Properties predicted by machine learning for real and hypothetical materials (not calculations)

Q: What does ML-DD-RSH-CAM give for antisite nitrogen on the indium sublattice (N_{In}) in ordered Ga₀.₇₅In₀.₂₅N (P4̄3m) (remark: further charges may be stable)?
A: The ε(+/0) − E_v is 2.07 eV.

Q: What does ML-HSE06 hybrid DFT give for fluorine replacing tellurium (F_{Te}) in MgGeTe₂ (R3̄m) (remark: further charges may be stable)?
A: The ε(+/0) − E_v is 0.61 eV.

Q: What does ML-r²SCAN+rVV10 with HSE06 band edges give for lanthanum replacing silver (La_{Ag}) in cesium silver telluride CsAg₅Te₃ (P4₂/mnm) (remark: further charges may be stable)?
A: The ε(+/0) − E_v is 0.49 eV.

Task: estimate the ML-HSE06 hybrid DFT result for carbon replacing arsenic (C_{As}) in calcium gallium arsenide Ca₅Ga₂As₆ (Pbam) (remark: further charges may be stable).
Answer: ε(+/0) − E_v 0.08 eV

Task: estimate the ML-DD-RSH-CAM result for nickel replacing bismuth (Ni_{Bi}) in Bi₃AsO₇ (C222₁) (remark: further charges may be stable).
Answer: ε(+/0) − E_v 0.20 eV

Q: What does ML-HSE06 hybrid DFT give for hydrogen at an interstitial site (Hᵢ) in SnMg₂GeN₄ (Pmn2₁) (remark: further charges may be stable)?
A: The ε(+/0) − E_v is 2.68 eV.

Task: estimate the ML-r2SCAN meta-GGA result for chromium replacing zirconium (Cr_{Zr}) in zirconium oxide ZrO₂ (P2₁/c) (remark: further charges may be stable).
Answer: ε(+/0) − E_v 1.20 eV

Task: estimate the ML-HSE06 hybrid DFT result for antisite tin on the iron sublattice (Sn_{Fe}) in copper iron tin selenide Cu₂FeSnSe₄ (I4̄) (remark: further charges may be stable).
Answer: ε(+/0) − E_v 0.89 eV

Q: What does ML-HSE06 hybrid DFT give for F on O's site in P2O5 (Pnma) (remark: further charges may be stable)?
A: The ε(+/0) − E_v is 4.58 eV.

Task: estimate the ML-HSE06 hybrid DFT result for Sr on Ag's site in AgBiSCl2 (Cmcm) (remark: further charges may be stable).
Answer: ε(+/0) − E_v 1.94 eV

Task: estimate the ML-DD-RSH-CAM result for Sb on Sn's site in TiSn3O8 (Immm) (remark: further charges may be stable).
Answer: ε(+/0) − E_v 3.69 eV

Q: What does ML-r²SCAN with HSE06 band edges give for Ho on Cu's site in Cu2BeSnSe4 (I-4) (remark: further charges may be stable; 4f levels left out)?
A: The ε(+/0) − E_v is 0.94 eV.